Properties predicted by machine learning for possibly hypothetical materials (not calculations)

Task: estimate the ML-r²SCAN result for Pt3Ir6MoMn2Ti18 (P4mm, tetragonal).
Answer: transport spin polarization -1 %

Q: What does ML-r²SCAN give for ordered Ta3Nb4FeSi2.5Ge1.5 (Pmmm, orthorhombic)?
A: The transport spin polarization is -2 %.